Properties predicted by machine learning for materials that may not exist:

Task: estimate the ML-r²SCAN result for TaAs (tantalum arsenide) (space group Cmcm).
Answer: bulk modulus B0 179 GPa

Task: estimate the ML-r²SCAN result for As₄PtSi₂ (space group R3).
Answer: bulk modulus B0 96 GPa